Predictions of a model fitted to DFT for possibly hypothetical materials:

ML-r²SCAN+rVV10 run on bilayer I2PTe2 (remark: this method failed a lab check) finished: reversible work of separation per unit interface area = 0.26 J m-2
ML-r²SCAN+rVV10 run on bilayer Sb2PSe2 (remark: this method failed a lab check) finished: reversible work of separation per unit interface area = 0.34 J m-2
ML-r²SCAN+rVV10 run on bilayer SnLa2Se4 (remark: this method failed a lab check) finished: reversible work of separation per unit interface area = 0.32 J m-2
ML-r²SCAN+rVV10 run on bilayer GeTe2 (remark: this method failed a lab check) finished: reversible work of separation per unit interface area = 0.33 J m-2
ML-r²SCAN+rVV10 run on bilayer LaPS3 (remark: this method failed a lab check) finished: reversible work of separation per unit interface area = 0.27 J m-2
ML-r²SCAN+rVV10 run on bilayer Ta3SiTe6 (remark: this method failed a lab check) finished: reversible work of separation per unit interface area = 0.36 J m-2
ML-r²SCAN+rVV10 run on bilayer Sr2CuO2Br2 (remark: this method failed a lab check) finished: reversible work of separation per unit interface area = 0.30 J m-2
ML-r²SCAN+rVV10 run on bilayer Nb3TeI7 (remark: this method failed a lab check) finished: reversible work of separation per unit interface area = 0.26 J m-2
ML-r²SCAN+rVV10 run on bilayer LiOH (remark: this method failed a lab check) finished: reversible work of separation per unit interface area = 0.31 J m-2
ML-r²SCAN+rVV10 run on bilayer Os2PTe2 (remark: this method failed a lab check) finished: reversible work of separation per unit interface area = 0.45 J m-2
ML-r²SCAN+rVV10 run on bilayer TiSiTe (remark: this method failed a lab check) finished: reversible work of separation per unit interface area = 0.46 J m-2
ML-r²SCAN+rVV10 run on bilayer HgNiSbBr (remark: this method failed a lab check) finished: reversible work of separation per unit interface area = 0.36 J m-2
ML-r²SCAN+rVV10 run on bilayer Bi3Te4 (remark: this method failed a lab check) finished: reversible work of separation per unit interface area = 0.33 J m-2
ML-r²SCAN+rVV10 run on bilayer NbRuSe4 (remark: this method failed a lab check) finished: reversible work of separation per unit interface area = 0.37 J m-2
ML-r²SCAN+rVV10 run on bilayer NbSi2Br2 (remark: this method failed a lab check) finished: reversible work of separation per unit interface area = 0.26 J m-2